Estimated by a model fitted to DFT

Cmcm ScSi(010) on P63/mmc Os(10-10)
functional: surrogate r²SCAN+rVV10
work per unit area to separate the interface into two free surfaces: 3.8 J/m²

Pm-3m NbO(100) on Pm-3n Nb3Sn(100)
functional: surrogate r²SCAN+rVV10
work per unit area to separate the interface into two free surfaces: 3.5 J/m²